Predictions of a model fitted to DFT for possibly hypothetical materials (not simulated directly).

Fe3Si/In2AsP (001) contact
functional: ML-r2SCAN
interface energy: 1.71 J/m²

In2S3 in I41/amd, Y on In's site, in the growth that favours it most
functional: ML-r2SCAN with HSE06 band edges
remark: further charges may be stable
formation energy with the Fermi level at midgap: 0.30 eV

Pb (100) contact to 1L-SnSe2
functional: ML-r2SCAN+rVV10
unrelaxed work of separation W_sep: 0.65 J/m²

triclinic SrSi7P10 in P1
functional: ML-DD-RSH-CAM with spin-orbit coupling
predicted band-gap energy: 1.32 eV

monoclinic Sr5Au12SnK6Se24 (1 0 0) surface in C2
functional: ML-r2SCAN
surface energy σ: 0.25 J/m²

Ga2AsP (100) [P-4m2] [zincblende (110)] with a WS2 (0001) [P63/mmc] overlayer
functional: ML-r2SCAN+rVV10 with HSE06 band edges
valence-band edge of WS2 above that of Ga2AsP: -0.12 eV

orthorhombic LuPdAl2 (1 7 0) surface in Cmcm
functional: ML-r2SCAN
E_vac − EF: 3.63 eV

BaTiO3 (110) [P4mm] with a Na2O (110) [Fm-3m] overlayer, coincidence cell 3
functional: ML-r2SCAN+rVV10
remark: this method failed a lab check
W_sep: 1.35 J/m²

Si0.875Ge0.125/In0.25Al0.75As0.8125Sb0.1875 on Si0.40625Ge0.59375(110)
functional: ML-HSE06 with spin–orbit coupling
remark: this method failed a lab check
valence-band edge of Si0.875Ge0.125 above that of In0.25Al0.75As0.8125Sb0.1875: -0.26 eV

non-crystalline Nb0.87Zn0.13OxNy (N/(N+O) = 0.14)
functional: ML-r2SCAN
remark: a learned potential made the glass
εs: 26.3

trigonal Ba3Nb2TaO9 in P-3m1
functional: ML-r2SCAN+U
remark: without LO-TO splitting
top zone-centre optical mode: 730 cm⁻¹

GaP/MgS0.9375Se0.0625 on GaAs(001)
functional: ML-HSE06 with spin–orbit coupling
remark: this method failed a lab check
conduction-band edge of MgS0.9375Se0.0625 above that of GaP: 0.47 eV

non-crystalline Ge43S14Se43
functional: an ML model of a learned potential
ρ_mass: 4.23 g/cc

two-layer VGeTe3 slab
functional: ML-r2SCAN+rVV10
remark: this method failed a lab check
work of separation W_sep: 0.299 J/m²

monoclinic KTaCl6 in C2/c
functional: ML-r2SCAN+rVV10
bulk modulus B0: 16.4 GPa

tetragonal Hf2NiPd3 (1 0 1) surface in P4mm
functional: ML-r2SCAN
surface energy σ: 2.10 J/m²